Calculated results with some random noise added

[approximate HSE06] monoclinic HfO2 in P21/c, Ta occupying one Hf site and C at a site normally held by O side by side: transition level above valence band (+4/+3) = 2.67 eV